These calculated values have been blurred a little, so none is exact

Q: What does approximate DFT-HSE06 give for La on Hf's site next to Y on Hf's site in monoclinic HfO2 (P21/c)?
A: The association energy ((La(Hf)-Y(Hf))′′ formed from La(Hf)′ + Y(Hf)′, isolated defects minus complex) is -0.16 eV.